## amorphous C57Nb29B6N8 at 2.681 g/cm³
ML-r²SCAN+rVV10 results
remark: a learned potential made the glass
tensile modulus: 306 GPa

## Sr3La4Ga2O12 (Fd-3m)
ML-DFT (r2SCAN) results
optical dielectric constant: 3.92

## Ag2HgI2 (C2/m), (100) surface
ML-r²SCAN+D4 results
valence band maximum below the vacuum level: 5.72 eV

## Mo3Ga on AlSb(110)
ML-DFT (r2SCAN) results
interface energy E_int: 1.43 J m-2

## calcium nickel oxide CaNi2O4 (I41/a), evaluated at temperature T = 300 K
ML-DFT (r2SCAN) results
isotopically pure lattice thermal conductivity: 11.6 W m-1 K-1

## phosphorus (P) (R-3m), dilute In impurity
ML-r²SCAN+rVV10 results
solution energy relative to the elemental solute: 0.95 eV

## rutile IrO2(100)/cubic KBr(100) interface
ML-r²SCAN+rVV10 with HSE06 band edges results
remark: this method failed a lab check
n-type barrier height: 2.40 eV

## barium yttrium oxide (BaY2O4) (Pnma)
ML-DFT (r2SCAN) results
optical dielectric constant: 3.99

## strontium lanthanum oxide SrLa2O4 (Pnma), point defect La_Sr, at the chemical potential limit most favorable to the defect
ML-r²SCAN with HSE06 band edges results
remark: further charges may be stable
defect formation energy E^f for a mid-gap Fermi level: -1.50 eV

## potassium magnesium fluoride (KMgF3) (Pm-3m)
ML-DFT (r2SCAN) results
optical dielectric constant: 2.00

## Na(110) coating on lithium metasilicate-structured Li2SiO3(100)
ML-r²SCAN+rVV10 results
remark: this method failed a lab check
separation work: 0.26 J m-2

## ScGa/InGaP2(001) contact
ML-r²SCAN with HSE06 band edges results
remark: this method failed a lab check
n-type barrier height: 0.62 eV

## Hg0.125Cd0.875Se0.125Te0.875–HgMgTe (Hg content 56.25%) heterointerface on Zn0.1875Cd0.8125Te(001)
ML-HSE06 + spin-orbit coupling results
remark: this method failed a lab check
valence-band offset (Hg0.125Cd0.875Se0.125Te0.875 minus Hg0.5625Mg0.4375Te): 0.02 eV

## BaCuSeF (P4/nmm), Cr on Cu's site
ML-hybrid DFT (HSE06) results
remark: further charges may be stable
transition level ε(0/+) measured from the VBM: 0.78 eV

## FeZn4O8 (P-1)
ML-hybrid DFT (HSE06) results
E_f: -0.99 eV/atom

## Mg2GeO4 (Imma), In on Mg's site
ML-DD-RSH-CAM results
remark: further charges may be stable
transition level ε(-/0) measured from the VBM: 6.77 eV

## strontium gallium silicide SrGa5Si2 (Immm)
ML-DFT (r2SCAN) results
bulk modulus B_0: 60 GPa

## P21/m HfS3(001) on Cmcm CaSO4(001), fit 2
ML-r²SCAN+rVV10 results
remark: this method failed a lab check
ideal work of separation (W_sep): 0.23 J m-2

## W(110) coating on aluminium diboride-structured MgB2(10−11)
ML-r²SCAN+rVV10 results
remark: this method failed a lab check
separation work: 3.90 J m-2

## amorphous Ge34S41Te25
ML-r²SCAN+rVV10 results
remark: a learned potential made the glass
volumetric mass density: 3.91 g cm⁻³

## TiBeP (P63/mmc)
ML-DFT (r2SCAN) results
room-temperature resistivity: 22.5 micro-ohm cm

## non-crystalline Si-Zr-O (cation ratio Si:Zr = 84:16)
ML-DFT (r2SCAN) results
remark: a learned potential made the glass
static dielectric constant ε_0: 5.02

## non-crystalline aluminum lanthanum silicon oxide (La/(Al+La+Si) = 0.26, Si/(Al+La+Si) = 0.2)
ML-r²SCAN with HSE06's shift results
remark: a learned potential made the glass; this method failed a lab check
predicted Tauc-plot optical bandgap: 6.32 eV

## Lu2Co3Ru intermetallic (P63/mmc)
ML-DFT (r2SCAN) results
predicted E_gap: 0.00 eV

## Y3(SeO3)4F (P63)
ML-hybrid DFT (HSE06) results
predicted E_gap: 6.03 eV

## amorphous Ge92Ca8 oxynitride with 61% N
ML-r²SCAN+rVV10 results
remark: a learned potential made the glass
tensile modulus: 110 GPa

## Zr2MoPd4Rh2W5 (11-20) (R3m)
an ML model of the study of adsorption in HSE06 (starting from r²SCAN's structures) results
H adsorption energy (HSE06): -0.99 eV

## Ca3YSiGePt2 (P3m1)
ML-DFT (r2SCAN) results
E_f: -0.96 eV/atom

## barium copper oxide Ba3Cu2O5 (Immm)
ML-r²SCAN+U results
bulk modulus B_0: 96 GPa

## Ra2Sn intermetallic (Fm-3m)
ML-hybrid DFT (HSE06) results
predicted E_gap: 0.27 eV

## yttrium iron germanide YFe10Ge2 (I4/mmm), (001) slab
ML-DFT (r2SCAN) results
electron work function: 3.88 eV

## Sr2Y2O5 (Cmcm)
ML-DFT (r2SCAN) results
optical dielectric constant calculated with r2SCAN: 3.67